{"formula": "PdSb2(110) [Pa-3] on BaHI(001) [P4/nmm]", "xc": "ML-r2SCAN+rVV10 with HSE06 band edges", "remark": "this method failed a lab check", "Schottky barrier height for electrons [eV]": 1.83}
{"formula": "Ag(100) [Fm-3m] on InS(100) [Pnnm]", "xc": "ML-r2SCAN+rVV10 with HSE06 band edges", "remark": "this method failed a lab check", "Schottky barrier height for electrons [eV]": 0.04}
{"formula": "Im-3m Ta(100) on R3m InGaZnO4(11-20)", "xc": "ML-r2SCAN+rVV10 with HSE06 band edges", "remark": "this method failed a lab check", "Schottky barrier height for electrons [eV]": -0.09}
{"formula": "CoSn(10-10) [P6/mmm] on ZnTe(110) [F-43m], coincidence cell 2", "xc": "ML-r2SCAN+rVV10 with HSE06 band edges", "remark": "this method failed a lab check", "Schottky barrier height for electrons [eV]": 1.16}
{"formula": "VRh3(111) [Pm-3m] on La2O3(110) [Ia-3]", "xc": "ML-r2SCAN+rVV10 with HSE06 band edges", "remark": "this method failed a lab check", "Schottky barrier height for electrons [eV]": 1.60}
{"formula": "CaTi2O4(001) [Cmcm] on Na3As(0001) [P63/mmc]", "xc": "ML-r2SCAN+rVV10 with HSE06 band edges", "remark": "this method failed a lab check", "Schottky barrier height for electrons [eV]": -0.39}
{"formula": "Pd2Si(10-10) [P-62m] on HfSe3(001) [P21/m]", "xc": "ML-r2SCAN+rVV10 with HSE06 band edges", "remark": "this method failed a lab check", "Schottky barrier height for electrons [eV]": 0.20}
{"formula": "Rh(111) [Fm-3m] on BaMg2P2(0001) [P-3m1]", "xc": "ML-r2SCAN+rVV10 with HSE06 band edges", "remark": "this method failed a lab check", "Schottky barrier height for electrons [eV]": 0.27}
{"formula": "Pnma PdGe(111) on P212121 BeO2H2(101)", "xc": "ML-r2SCAN+rVV10 with HSE06 band edges", "remark": "this method failed a lab check", "Schottky barrier height for electrons [eV]": 2.84}
{"formula": "NdZn(110) [Pm-3m] on BaPdS2(010) [Cmcm]", "xc": "ML-r2SCAN+rVV10 with HSE06 band edges", "remark": "this method failed a lab check; 4f levels left out", "Schottky barrier height for electrons [eV]": -0.05}
{"formula": "Cmc21 WP2(010) on P-4m2 AlInP2(112) [zincblende (110)]", "xc": "ML-r2SCAN+rVV10 with HSE06 band edges", "remark": "this method failed a lab check", "Schottky barrier height for electrons [eV]": 0.97}
{"formula": "C2/m NbTe2(20-1) on P-3m1 CaMg2Sb2(0001)", "xc": "ML-r2SCAN+rVV10 with HSE06 band edges", "remark": "this method failed a lab check", "Schottky barrier height for electrons [eV]": 1.34}